Estimated by a model fitted to DFT

crystal; theory; remark; work of separation [J/m²]
Co(0001)/Ta₂C(0001); ML-predicted r2SCAN+rVV10; this method has passed no lab check, and failed one on pairs that react; 5.59
Re(0001)/KBr(110); ML-predicted r2SCAN+rVV10; this method failed a lab check: a work of adhesion's change between two substrates; 0.48
Pt₂Si(101) grown on V₂O₅(001); ML-predicted r2SCAN+rVV10; this method failed a lab check: work of separation; 0.78
Pm-3m ScPt3(111) on Cmcm YGe3(010); ML-predicted r2SCAN+rVV10; -; 3.34
Ir(100) grown on CdCN₂(112̄0); ML-predicted r2SCAN+rVV10; this method failed a lab check: work of separation; 1.72
Bi₄Se₃(0001) grown on As₂S₃(010); ML-predicted r2SCAN+rVV10; this method failed a lab check: work of separation; 0.29
Fm-3m SrS(100) on Fd-3m ZnGa2O4(100); ML-predicted r2SCAN+rVV10; -; 1.22
FeAl₆(100) grown on β-W(110); ML-predicted r2SCAN+rVV10; -; 4.67
WSi₂(001) grown on Zr₂Si(101); ML-predicted r2SCAN+rVV10; -; 3.95
SiGe(110) grown on Na₂HgO₂(001); ML-predicted r2SCAN+rVV10; -; 0.33
Mg(101̄1) grown on Zn₂SnO₄(001) [spinel (100)]; ML-predicted r2SCAN+rVV10; this method failed a lab check: work of separation; 1.77
Ra(100) grown on Al(111); ML-predicted r2SCAN+rVV10; -; 1.04
Im-3m V(110) on Imma BaPbO3(121); ML-predicted r2SCAN+rVV10; this method failed a lab check: work of separation; 5.29
TaIrTe₄(001) grown on YGe(010); ML-predicted r2SCAN+rVV10; -; 1.15
Im-3m Ta(100) on F-43m BAs(110); ML-predicted r2SCAN+rVV10; this method failed a lab check: work of separation; 3.16
CrO₂(100) grown on TaN(101̄1) (P6̄m2); ML-predicted r2SCAN+rVV10; -; 3.66
CuCl(110) grown on Ta₃N₅(001); ML-predicted r2SCAN+rVV10; -; 1.32
Ir₂Si(010) grown on Y₂BiO₂(001); ML-predicted r2SCAN+rVV10; -; 3.33
ScB₂(0001) grown on TiAl₃(001); ML-predicted r2SCAN+rVV10; -; 5.71
CaGeN₂(001) grown on Ca₂GeO₄(010); ML-predicted r2SCAN+rVV10; -; 2.12
Pb(001)/AlF₃(101̄0); ML-predicted r2SCAN+rVV10; this method failed a lab check: a work of adhesion's change between two substrates; 0.22
Pm-3m LaPb3(100) on P6/mmm LaZn5(11-21); ML-predicted r2SCAN+rVV10; -; 1.76
Ag(001)/TiO2-terminated BaTiO₃(001); ML-predicted r2SCAN+rVV10; this method failed a lab check: a work of adhesion's change between two substrates; 1
Co₂FeAl(111) grown on Nb₃B₂(100); ML-predicted r2SCAN+rVV10; -; 4.72